Machine-learning estimates, not calculations

* P-3m1 Ba5Ta4O15(0001) on Fd-3m MgAl2O4(111): ML-estimated r2SCAN+rVV10 work of interfacial separation 2.37 J/m^2
* P6̄m2 tungsten carbide (101̄0)/Pca2₁ PtGeSe(010) interface: ML-estimated r2SCAN+rVV10 (remark: this method failed a lab check: work of separation) work of interfacial separation 1.25 J/m^2
* Zr(0001) on LaPO4(010) (monazite structure): ML-estimated r2SCAN+rVV10 (remark: this method failed a lab check: a work of adhesion's change between two substrates) work of separation (WoS) 1.06 J/m^2
* P6/mmm YCo5(10-10) on Pm-3m LaMg(100): ML-estimated r2SCAN+rVV10 work of interfacial separation 3.44 J/m^2
* Im3̄m cesium(110)/Pbcn calcium metaniobate (010) interface: ML-estimated r2SCAN+rVV10 (remark: this method failed a lab check: work of separation) work of interfacial separation 0.92 J/m^2
* I4/mcm W5Si3(101) on Immm Nb3B4(001): ML-estimated r2SCAN+rVV10 work of interfacial separation 4.49 J/m^2
* Sc(0001) on Ta2O5(110) (B-type pentoxide structure): ML-estimated r2SCAN+rVV10 (remark: this method failed a lab check: a work of adhesion's change between two substrates) work of separation (WoS) 2.75 J/m^2
* I4/mmm NbPd₃(101)/I4/m Ta₄N₅(100) interface: ML-estimated r2SCAN+rVV10 work of interfacial separation 3.89 J/m^2
* I4/mmm indium(101)/Pnma dinickel germanide (101) interface: ML-estimated r2SCAN+rVV10 work of interfacial separation 2.13 J/m^2
* Pm3̄m SmRh(111)/Fm3̄m rhodium(111) interface: ML-estimated r2SCAN+rVV10 work of interfacial separation 3.84 J/m^2
* Fm3̄m aluminum(110)/C2/m tantalum diarsenide (101̄) interface: ML-estimated r2SCAN+rVV10 work of interfacial separation 1.46 J/m^2
* Ca(001) on Al-ended V2AlC(0001) (211 MAX structure): ML-estimated r2SCAN+rVV10 (remark: this method has passed no lab check, and failed one on pairs that react) work of separation (WoS) 1.64 J/m^2
* Pm3̄m NbRh₃(110)/R3̄m sodium azide (112̄0) interface: ML-estimated r2SCAN+rVV10 (remark: this method failed a lab check: work of separation) work of interfacial separation 0.91 J/m^2
* Pm3̄m ScRh₃(110)/F4̄3m gallium arsenide (100) interface: ML-estimated r2SCAN+rVV10 (remark: this method failed a lab check: work of separation) work of interfacial separation 3.47 J/m^2
* Fd3̄m LaRh₂(111)/Pmmn Ag₃Sn(100) interface: ML-estimated r2SCAN+rVV10 work of interfacial separation 2.15 J/m^2
* P2₁/m Nb₂Se₃(101̄)/Fm3̄m platinum(110) interface: ML-estimated r2SCAN+rVV10 work of interfacial separation 1.91 J/m^2
* Pnnm nickel diantimonide (010)/P6₃/mmc boron nitride (0001) interface: ML-estimated r2SCAN+rVV10 (remark: this method failed a lab check: work of separation) work of interfacial separation 0.32 J/m^2
* Fm3̄m vanadium dihydride (111)/Fm3̄m rubidium selenide (111) interface: ML-estimated r2SCAN+rVV10 (remark: this method failed a lab check: work of separation) work of interfacial separation 0.3 J/m^2
* Fm3̄m ThGe(100)/I4/mmm Sr₃Ti₂O₇(001) interface: ML-estimated r2SCAN+rVV10 (remark: this method failed a lab check: work of separation) work of interfacial separation 1 J/m^2
* Fd-3m LuRh2(110) on P-31m Ta2N(10-10): ML-estimated r2SCAN+rVV10 work of interfacial separation 4.12 J/m^2
* titanium aluminide (101) in contact with C54-type titanium disilicide (001): ML-estimated r2SCAN+rVV10 (remark: this method has passed no lab check, and failed one on pairs that react) work of separation (WoS) 3.77 J/m^2
* P6₃/mmc niobium gallium carbide (0001)/Pm3̄m VRh₃(111) interface: ML-estimated r2SCAN+rVV10 work of interfacial separation 5.51 J/m^2
* osmium(0001) in contact with TiO2-terminated strontium titanate (001): ML-estimated r2SCAN+rVV10 (remark: this method failed a lab check: a work of adhesion's change between two substrates) work of separation (WoS) 1.71 J/m^2
* Pm3̄n V₃Sb(111)/Pnma calcium hydride (001) interface: ML-estimated r2SCAN+rVV10 (remark: this method failed a lab check: work of separation) work of interfacial separation 2.02 J/m^2
* Pm3̄m Pd₃Sn(100)/Pnma tin monosulfide (100) interface: ML-estimated r2SCAN+rVV10 (remark: this method failed a lab check: work of separation) work of interfacial separation 1.73 J/m^2
* P4/mmm manganese aluminum (001)/R3̄m KHoS₂(101̄4) interface: ML-estimated r2SCAN+rVV10 (remark: this method failed a lab check: work of separation) work of interfacial separation 1.49 J/m^2
* F4̄3m gallium nitride (111)A/R3̄m KLaO₂(0001) interface: ML-estimated r2SCAN+rVV10 work of interfacial separation 0.73 J/m^2
* Pm3̄n V₃Sn(110)/Pm3̄m ZrRh₃(111) interface: ML-estimated r2SCAN+rVV10 work of interfacial separation 5.03 J/m^2
* I4₁md tantalum phosphide (103)/Fm3̄m holmium monosulfide (100) interface: ML-estimated r2SCAN+rVV10 work of interfacial separation 1.5 J/m^2
* Cmcm Y3Ge4(001) on P-3m1 Nd2O2Se(01-11): ML-estimated r2SCAN+rVV10 (remark: this method failed a lab check: work of separation) work of interfacial separation 1.03 J/m^2
* P6₃/mmc palladium monotelluride (0001)/C2/c lutetium niobate (010) interface: ML-estimated r2SCAN+rVV10 (remark: this method failed a lab check: work of separation) work of interfacial separation 0.4 J/m^2
* P-3m1 Co2AlSi2(01-11) on F-43m GaP(110): ML-estimated r2SCAN+rVV10 (remark: this method failed a lab check: work of separation) work of interfacial separation 1.51 J/m^2